Surrogate-model predictions

Pa-3 CoS2(100) on Cmcm YGe3(010); ML-r2SCAN+rVV10; interface separation energy 2.75 J/m²
CuCl(110)/CrN(100); ML-r2SCAN+rVV10; interface separation energy 0.87 J/m²
NdGa2(0001)/CaMg2Bi2(0001); ML-r2SCAN+rVV10 (remark: this method failed a lab check: work of separation); interface separation energy 1.43 J/m²
TbHg(100)/BaWO4(001); ML-r2SCAN+rVV10 (remark: this method failed a lab check: work of separation); interface separation energy 1.39 J/m²
Ru(10-11)/PdCoO2(0001); ML-r2SCAN+rVV10; interface separation energy 5.54 J/m²
Mo2N(100)/RbHoS2(10-14); ML-r2SCAN+rVV10 (remark: this method failed a lab check: work of separation); interface separation energy 1.23 J/m²
CsCl(110)/ScAlN2(110) [wurtzite (10-10)]; ML-r2SCAN+rVV10; interface separation energy 0.63 J/m²
Au(001) on MoSi-ended Mo3Si(001) (A15 structure); ML-r2SCAN+rVV10 (remark: this method has passed no lab check, and failed one on pairs that react); work of interfacial separation per unit area 2.93 J/m²